{"formula": "PrPtAl", "sg": "Pnma", "xc": "ML-DFT-r2SCAN", "bulk resistivity at room temperature [μΩ·cm]": 61}
{"formula": "SrCu6Si2", "sg": "C2/m", "xc": "ML-DFT-r2SCAN", "bulk modulus B_0 [GPa]": 105}
{"formula": "crystalline Zr3MoN4/amorphous Al2O3 gate stack, with 7 O/nm² at the interface", "xc": "ML-DFT-r2SCAN", "remark": "a learned potential made the glass; this method failed a lab check", "effective metal work function [eV]": 5.13}
{"formula": "K3VO4", "sg": "Pnma", "case": "(101) surface", "xc": "ML-DFT-r2SCAN", "surface energy γ [J/m^2]": 0.36}